ML-HSE06 predicts that the lithium tin fluoride LiSn2F9 (space group P-3c1) has a high-frequency dielectric constant of 2.10. ML-r²SCAN gives the (10-12) facet of barium silver phosphide BaAgP (space group P6_3/mmc) an ionisation energy of 3.03 eV. ML-HSE06 + spin-orbit coupling predicts that AlP/Al0.25Ga0.75As on GaAs(001) (remark: this method failed a lab check) has an E_v(AlP) - E_v(Al0.25Ga0.75As) of -0.78 eV. ML-r²SCAN predicts that the titanium copper iridium sulfide Ti2CuIr2S (space group C2) has an unscreened plasma frequency of 2.43 eV. ML-r2SCAN with HSE06's shift predicts that tellurium-sulfur glass (64 at.% Te and 36 at.% S) (remark: a learned potential made the glass; this method failed a lab check) has a predicted optical band gap (Tauc) of 0.62 eV. ML-r2SCAN+rVV10 predicts that Si-doped WO3 glass (23 cation % Si) (remark: a learned potential made the glass) has a mass density of 4.77 g/cm³. ML-HSE06 predicts that N substituting for S in rhodium tin sulfide RhSnS (space group P2_1/c) (remark: further charges may be stable) has a charge-state transition level (+/0) referenced to the VBM of 0.05 eV. ML-r²SCAN gives non-crystalline tantalum-zirconium (51 at.% Ta and 49 at.% Zr) (remark: a learned potential made the glass) an energy of formation from the elements of 0.22 eV atom⁻¹. ML-r²SCAN gives the Ta-Nb-W compound Ta4NbW4 (space group I4/mmm) a shear modulus of 75 GPa. ML-r²SCAN gives the (100) facet of Eu-Y-Pt compound Eu10Y5Pt6 (space group C2/c) a WF of 2.68 eV. ML-HSE06 + spin-orbit coupling predicts that Ge/Ga0.25In0.75P (substrate: In0.75Al0.25As(001)) (remark: this method failed a lab check) has an E_v(Ge) - E_v(In0.75Ga0.25P) of 0.92 eV. ML-PBEsol predicts that the (103) surface of SrW2Ge2 (space group I4/mmm) has a surface energy of 1.26 J/m^2. ML-r²SCAN gives a pair of Na_Y and Y_Na antisite defects in sodium yttrium sulfide NaY2S3 (space group P6_3/mmc) (charge: 0) a site-exchange energy for two neighboring atoms of 0.61 eV. ML-r2SCAN+rVV10 with HSE06 band edges gives LiTl(110) on top of ScAlN2(100) [wurtzite (11-20)] (remark: this method failed a lab check) a barrier height Φ_Bn of 2.00 eV. ML-r2SCANh predicts that the nickel titanium oxide NiTi5O11 (space group P2_1/c) has a high-frequency dielectric constant of 5.90. ML-r2SCAN+rVV10 predicts that the (001) facet of ordered GaTe1.5Se0.25S0.25Au (space group P2_12_12_1) has a surface energy of 0.30 J/m^2. an ML model of the study of adsorption in HSE06 (starting from r2SCAN's structures) gives the (310) facet of LaZrSc3Nb4O15 (space group Pna2_1) a H2O adsorption energy (HSE06) of -1.26 eV. ML-r²SCAN predicts that an isolated Co solute atom in fcc platinum has a ΔH_sol (elemental solute reference) of -0.65 eV. ML-HSE06 + spin-orbit coupling gives Ga0.6875In0.3125As/GaP0.125As0.875 (substrate: GaAs(001)) (remark: this method failed a lab check) an E_c(GaAs0.875P0.125) - E_c(In0.3125Ga0.6875As) of 0.36 eV. ML-r²SCAN gives the zinc molybdenum oxide ZnMo2O7 (space group Pa-3) a direction-averaged phonon thermal conductivity of the isotopically pure crystal at 300 K from the Boltzmann transport equation with r2SCAN of 0.89 W m-1 K-1. an ML model of a dielectric-dependent hybrid + spin-orbit coupling predicts that β-Ga0.75Al1.25O3/β-In0.25Al0.75GaO3 (substrate: β-Ga2O3(001)) (remark: this method failed a lab check) has an E_c(β-Al0.75In0.25GaO3) - E_c(β-Al1.25Ga0.75O3) of -0.66 eV. ML-r²SCAN predicts that Cd solute in hcp Co at 600 K has a Gibbs energy of GB segregation of -0.59 eV. ML-r²SCAN predicts that non-crystalline cobalt-yttrium-tungsten (85 at.% Co, 13 at.% Y and 2 at.% W) (remark: a learned potential made the glass) has an energy of formation from the elements of 0.06 eV atom⁻¹. ML-r²SCAN predicts that the (001) facet of barium zirconium tantalum nitride Ba2ZrTa2N6 (space group I4/mmm) has an ionisation energy of 1.87 eV.